{"formula": "In0.375Ga0.625As0.4375P0.5625/In0.625Al0.375As on Ge(110)", "xc": "ML-HSE06 + spin-orbit coupling", "estimated energy gap of In₀.₃₇₅Ga₀.₆₂₅As₀.₄₃₇₅P₀.₅₆₂₅ [eV]": 1.49}
{"formula": "junction between aluminum arsenide and InAlP (In fraction 0.3125), pseudomorphic on Ge(001)", "xc": "ML-HSE06 + spin-orbit coupling", "estimated energy gap of AlAs [eV]": 1.94}
{"formula": "MgS0.1875Se0.8125/Al0.125Ga0.875As0.25P0.5Sb0.25 on Zn0.875Cd0.125Se(001)", "xc": "ML-HSE06 + spin-orbit coupling", "estimated energy gap of MgS₀.₁₈₇₅Se₀.₈₁₂₅ [eV]": 3.49}
{"formula": "junction between gallium antimonide and In₀.₀₆₂₅Al₀.₀₆₂₅Ga₀.₈₇₅Sb, pseudomorphic on InP(001)", "xc": "ML-HSE06 + spin-orbit coupling", "estimated energy gap of GaSb [eV]": 0.66}
{"formula": "junction between AlGaAs (Al fraction 0.5625) and aluminum arsenide, pseudomorphic on InP(001)", "xc": "ML-HSE06 + spin-orbit coupling", "estimated energy gap of Al₀.₅₆₂₅Ga₀.₄₃₇₅As [eV]": 1.50}
{"formula": "In0.625Al0.375As0.6875Sb0.3125/Al0.125Ga0.875Sb on GaSb(001)", "xc": "ML-HSE06 + spin-orbit coupling", "estimated energy gap of In₀.₆₂₅Al₀.₃₇₅As₀.₆₈₇₅Sb₀.₃₁₂₅ [eV]": 0.70}
{"formula": "junction between zinc selenide and AlAsP (P fraction 0.875), pseudomorphic on GaP(110)", "xc": "ML-HSE06 + spin-orbit coupling", "estimated energy gap of ZnSe [eV]": 2.21}
{"formula": "junction between In₀.₈₁₂₅Al₀.₁₈₇₅As₀.₈₇₅P₀.₁₂₅ and In₀.₉₃₇₅Al₀.₀₆₂₅As₀.₅P₀.₅, pseudomorphic on InP(001)", "xc": "ML-HSE06 + spin-orbit coupling", "estimated energy gap of In₀.₈₁₂₅Al₀.₁₈₇₅As₀.₈₇₅P₀.₁₂₅ [eV]": 0.87}
{"formula": "InAs0.3125P0.6875/Al0.625Ga0.375As0.5Sb0.5 on InP(001)", "xc": "ML-HSE06 + spin-orbit coupling", "estimated energy gap of InAs₀.₃₁₂₅P₀.₆₈₇₅ [eV]": 1.01}
{"formula": "junction between In₀.₁₂₅Ga₀.₈₇₅P₀.₇₅Sb₀.₂₅ and AlAsSb (Sb fraction 0.3125), pseudomorphic on AlAs₀.₈₇₅Sb₀.₁₂₅(001)", "xc": "ML-HSE06 + spin-orbit coupling", "estimated energy gap of In₀.₁₂₅Ga₀.₈₇₅P₀.₇₅Sb₀.₂₅ [eV]": 1.39}
{"formula": "junction between SiGe (Ge fraction 0.84375) and SiGe (Ge fraction 0.125), pseudomorphic on GaAs(110)", "xc": "ML-HSE06 + spin-orbit coupling", "estimated energy gap of Si₀.₁₅₆₂₅Ge₀.₈₄₃₇₅ [eV]": 0.82}
{"formula": "Cd0.25Zn0.75O/In0.25Al0.75N on Al0.8125Ga0.1875N(0001)", "xc": "ML-HSE06 + spin-orbit coupling", "estimated energy gap of Cd₀.₂₅Zn₀.₇₅O [eV]": 1.70}
{"formula": "junction between ZnCdSe (Zn fraction 0.375) and In₀.₅Al₀.₃₇₅Ga₀.₁₂₅As, pseudomorphic on InP(001)", "xc": "ML-HSE06 + spin-orbit coupling", "estimated energy gap of Zn₀.₃₇₅Cd₀.₆₂₅Se [eV]": 1.60}
{"formula": "junction between AlGaN (Al fraction 0.0625) and In₀.₃₁₂₅Al₀.₂₅Ga₀.₄₃₇₅N, pseudomorphic on In₀.₃₁₂₅Al₀.₆₈₇₅N(10−10)", "xc": "ML-HSE06 + spin-orbit coupling", "estimated energy gap of Al₀.₀₆₂₅Ga₀.₉₃₇₅N [eV]": 3.11}
{"formula": "junction between indium arsenide and In₀.₅₆₂₅Al₀.₄₃₇₅As₀.₅Sb₀.₅, pseudomorphic on GaSb(001)", "xc": "ML-HSE06 + spin-orbit coupling", "estimated energy gap of InAs [eV]": 0.260}
{"formula": "junction between Al₀.₈₇₅Ga₀.₁₂₅As₀.₅₆₂₅P₀.₄₃₇₅ and InGaAs (In fraction 0.625), pseudomorphic on InP(001)", "xc": "ML-HSE06 + spin-orbit coupling", "estimated energy gap of Al₀.₈₇₅Ga₀.₁₂₅As₀.₅₆₂₅P₀.₄₃₇₅ [eV]": 1.49}
{"formula": "junction between Zn₀.₈₇₅Cd₀.₁₂₅S₀.₆₂₅Te₀.₃₇₅ and InGaP (In fraction 0.4375), pseudomorphic on In₀.₃₁₂₅Al₀.₆₈₇₅P(001)", "xc": "ML-HSE06 + spin-orbit coupling", "estimated energy gap of Zn₀.₈₇₅Cd₀.₁₂₅S₀.₆₂₅Te₀.₃₇₅ [eV]": 1.87}
{"formula": "InAs/Al0.9375Ga0.0625As0.3125Sb0.6875 on GaSb(001)", "xc": "ML-HSE06 + spin-orbit coupling", "estimated energy gap of InAs [eV]": 0.256}
{"formula": "junction between CdS₀.₂₅Se₀.₄₃₇₅Te₀.₃₁₂₅ and AlAsSb (Sb fraction 0.875), pseudomorphic on InAs(110)", "xc": "ML-HSE06 + spin-orbit coupling", "estimated energy gap of CdS₀.₂₅Se₀.₄₃₇₅Te₀.₃₁₂₅ [eV]": 1.18}
{"formula": "AlAs/GaAs0.5P0.5 on In0.0625Ga0.9375P(001)", "xc": "ML-HSE06 + spin-orbit coupling", "estimated energy gap of AlAs [eV]": 1.63}
{"formula": "junction between InGaAs (In fraction 0.5) and aluminum antimonide, pseudomorphic on GaSb(001)", "xc": "ML-HSE06 + spin-orbit coupling", "estimated energy gap of In₀.₅Ga₀.₅As [eV]": 0.258}
{"formula": "junction between ZnSTe (Te fraction 0.625) and AlAsSb (Sb fraction 0.6875), pseudomorphic on InP(001)", "xc": "ML-HSE06 + spin-orbit coupling", "estimated energy gap of ZnS₀.₃₇₅Te₀.₆₂₅ [eV]": 1.82}
{"formula": "junction between In₀.₂₅Al₀.₇₅As₀.₇₅P₀.₂₅ and Zn₀.₈₁₂₅Mg₀.₁₈₇₅S₀.₃₇₅Se₀.₆₂₅, pseudomorphic on Al₀.₄₃₇₅Ga₀.₅₆₂₅P(001)", "xc": "ML-HSE06 + spin-orbit coupling", "estimated energy gap of In₀.₂₅Al₀.₇₅As₀.₇₅P₀.₂₅ [eV]": 1.46}
{"formula": "junction between InAlN (In fraction 0.25) and AlGaN (Al fraction 0.75), pseudomorphic on GaN(0001)", "xc": "ML-HSE06 + spin-orbit coupling", "estimated energy gap of In₀.₂₅Al₀.₇₅N [eV]": 3.45}
{"formula": "junction between In₀.₁₂₅Al₀.₈₁₂₅Ga₀.₀₆₂₅Sb and InAsSb (Sb fraction 0.0625), pseudomorphic on InAs(001)", "xc": "ML-HSE06 + spin-orbit coupling", "estimated energy gap of In₀.₁₂₅Al₀.₈₁₂₅Ga₀.₀₆₂₅Sb [eV]": 1.29}
{"formula": "junction between In₀.₁₈₇₅Al₀.₆₂₅Ga₀.₁₈₇₅As and In₀.₃₇₅Al₀.₃₁₂₅Ga₀.₃₁₂₅As, pseudomorphic on InP(001)", "xc": "ML-HSE06 + spin-orbit coupling", "estimated energy gap of In₀.₁₈₇₅Al₀.₆₂₅Ga₀.₁₈₇₅As [eV]": 1.60}
{"formula": "junction between HgCdS (Hg fraction 0.5625) and MgSSe (Se fraction 0.9375), pseudomorphic on InP(110)", "xc": "ML-HSE06 + spin-orbit coupling", "estimated energy gap of Hg₀.₅₆₂₅Cd₀.₄₃₇₅S [eV]": 1.06}
{"formula": "junction between InAlP (In fraction 0.875) and SiGe (Ge fraction 0.8125), pseudomorphic on Si(110)", "xc": "ML-HSE06 + spin-orbit coupling", "estimated energy gap of In₀.₈₇₅Al₀.₁₂₅P [eV]": 0.92}
{"formula": "junction between In₀.₆₈₇₅Al₀.₃₁₂₅P₀.₈₁₂₅Sb₀.₁₈₇₅ and In₀.₂₅Al₀.₇₅P₀.₅Sb₀.₅, pseudomorphic on InP(001)", "xc": "ML-HSE06 + spin-orbit coupling", "estimated energy gap of In₀.₆₈₇₅Al₀.₃₁₂₅P₀.₈₁₂₅Sb₀.₁₈₇₅ [eV]": 1.46}
{"formula": "junction between InAlP (In fraction 0.6875) and SiGe (Ge fraction 0.125), pseudomorphic on Si₀.₂₅Ge₀.₇₅(001)", "xc": "ML-HSE06 + spin-orbit coupling", "estimated energy gap of In₀.₆₈₇₅Al₀.₃₁₂₅P [eV]": 2.00}
{"formula": "junction between InGaAs (In fraction 0.5625) and Cd₀.₈₇₅Mg₀.₁₂₅S₀.₈₇₅Se₀.₁₂₅, pseudomorphic on ZnS₀.₅Se₀.₅(110)", "xc": "ML-HSE06 + spin-orbit coupling", "estimated energy gap of In₀.₅₆₂₅Ga₀.₄₃₇₅As [eV]": 0.63}
{"formula": "In0.75Ga0.25P/In0.375Al0.625As0.6875Sb0.3125 on InP(001)", "xc": "ML-HSE06 + spin-orbit coupling", "estimated energy gap of In₀.₇₅Ga₀.₂₅P [eV]": 1.35}